Output of a DFT surrogate for real and hypothetical materials.

formula, space group, method, estimated energy gap [eV]
NbAl3Si2B9, P6/mmm, ML-r2SCAN, 0.00